ScOCl has an ML-estimated high-frequency dielectric constant that is 3.6.